Surrogate-model predictions

a hexagonal ZrTe (11-20)/hexagonal NbN (10-10) junction was studied in estimated r2SCAN+rVV10, where its work of separation equals 1.58 J/m². an orthorhombic Pd3B (110)/cubic ThSe (100) junction was studied in estimated r2SCAN+rVV10, where its work of separation equals 2.52 J/m².